ML-HSE06 on a learned potential's paths gives interstitial Cu (Cu_i) diffusion in ThCuLuS4 (P4_122) (ion charge: 2, path: the easiest) a migration barrier of 0.27 eV.

ML-DFT-r2SCAN predicts that a BeLi2F4(310) slab (Cmcm) (from the bulk band edges) has an ionization potential of 9.43 eV.

ML-DFT-r2SCAN predicts that a-Si-Sc-La-Ti-O-N (cation ratio Si:Sc:La:Ti = 38:31:23:8, N/(N+O) = 0.4) (remark: a learned potential made the glass) has a predicted gap with tail states of 2.57 eV.

ML-r2SCAN+rVV10 gives a GaYCa2S5(100) slab (Cmc2_1) (from the bulk band edges) an ionization potential of 5.64 eV.